Estimated by a model fitted to DFT

- Cu2CdSnTe4(001)/AgLaOS(001): estimated r2SCAN+rVV10 work of separation 0.91 J/m²
- YOF(0001)/Na2S(110): estimated r2SCAN+rVV10 work of separation 0.42 J/m²
- HoHg(100)/V3Sn(100): estimated r2SCAN+rVV10 work of separation 3.12 J/m²
- Pm-3m HoMg(110) on Immm Ti3B4(001): estimated r2SCAN+rVV10 work of separation 2.43 J/m²
- film of Au(001) on N-terminated Ta2N(0001): estimated r2SCAN+rVV10 (remark: this method has passed no lab check, and failed one on pairs that react) work of separation 1.53 J/m²
- Co2MnSn(100)/Pt2Si3(10-10): estimated r2SCAN+rVV10 work of separation 3.57 J/m²
- film of Ni(111) on 4H-structured SiC(10−10): estimated r2SCAN+rVV10 (remark: this method failed its lab check) work of separation 3.6 J/m²
- Pm-3m MgPd(110) on Fd-3m YIr2(100): estimated r2SCAN+rVV10 work of separation 3.02 J/m²
- Sb(0001) on Mg-ended MgB2(0001) (aluminium diboride structure): estimated r2SCAN+rVV10 (remark: this method has passed no lab check, and failed one on pairs that react) work of separation 0.93 J/m²
- TiAl(110)/TaAs2(10-1): estimated r2SCAN+rVV10 work of separation 2.23 J/m²
- Pm-3m ScPt3(100) on Pm-3m CsPbBr3(100): estimated r2SCAN+rVV10 (remark: this method failed a lab check: work of separation) work of separation 1.43 J/m²
- Sn(100)/SrTiO3(100): estimated r2SCAN+rVV10 (remark: this method failed a lab check: work of separation) work of separation 0.64 J/m²
- CdSnAs2(110)/AlSb(110): estimated r2SCAN+rVV10 work of separation 1.49 J/m²
- FePt(101)/RuB2(100): estimated r2SCAN+rVV10 work of separation 3.88 J/m²
- LaPt2(110)/HoMg(100): estimated r2SCAN+rVV10 work of separation 3.18 J/m²
- CaAg(001)/AlNbO4(001): estimated r2SCAN+rVV10 (remark: this method failed a lab check: work of separation) work of separation 0.75 J/m²
- P63/mmc NiAs(10-10) on P4mm BaTiO3(210): estimated r2SCAN+rVV10 (remark: this method failed a lab check: work of separation) work of separation 0.79 J/m²
- Co2MnSn(100)/IrO2(110): estimated r2SCAN+rVV10 work of separation 3.67 J/m²
- Pd2B(101)/Cu3Ge(100): estimated r2SCAN+rVV10 work of separation 2.5 J/m²
- Im-3m W(111) on Pnma Ni2Ge(001): estimated r2SCAN+rVV10 work of separation 5.36 J/m²
- Ga(100)/TiO2(100) (P4_2/mnm): estimated r2SCAN+rVV10 (remark: this method failed a lab check: work of separation) work of separation 0.55 J/m²
- Ti2C(111)/Yb(110): estimated r2SCAN+rVV10 work of separation 2.18 J/m²
- NdCd(111)/Ta2N(0001): estimated r2SCAN+rVV10 work of separation 3.53 J/m²
- V3B2(100)/RbDyS2(0001): estimated r2SCAN+rVV10 (remark: this method failed a lab check: work of separation) work of separation 0.47 J/m²